Estimates, from a fitted model

Columns: ML-estimated polycrystalline Young's modulus [gigapascals]; ML-estimated atomic volume [Å³/atom]; ML-estimated bulk modulus K [gigapascals]; ML-estimated total thermal conductivity [W/(cm K)]; ML-estimated Debye θ [K]
EuZn4S12, 51 22 39.8 0.0168 276
In7C3N3, 148 15.5 115 0.117 334
Ti0.7Ta0.3N, 448 9.9 306 0.447 647
Co0.3Nb0.7C, 402 10.3 297 0.175 658
Er0.37B2Ti0.63, 479 9.7 218 0.59 893
HfPtVTiZrC5 [Fm-3m], 328 11.3 251 0.100 512
Zr3Sc2C2N3, 388 12.3 212 0.239 665
Ti3Si0.7Ge0.3C2, 325 12.1 176 0.340 753
CaMg2Si2, 97 21 55 0.062 477
HfCO4, 213 10.2 192 0.087 529
Zr0.41Ta0.59C, 500 11.6 288 0.380 632
Sm3Zn3.7Ni11.3, 154 14.4 127 0.265 349
GeAu5 [R32], 56 17.0 129 0.311 138
SrGd2Ge3O10, 112 13.7 112 0.0183 376
Ba3Gd2B2O9, 112 14.9 100 0.0201 356
ZrTl2In2S6, 52 25 37.1 0.0074 208
Ni0.8Ga0.2O, 228 9.4 194 0.115 575
ZnPdNi2Sb2, 130 16.5 125 0.335 280
Cu3Pb, 93 15.1 98 0.61 229
SiTl2S3, 23.4 26 20.7 0.0057 149
Al4GeC4, 254 11.7 167 0.114 722
ErMn4Sn8, 101 21 69 0.080 270
La2Si4O11, 113 13.4 89 0.0284 468
Eu4Ga23, 77 21 55 0.087 258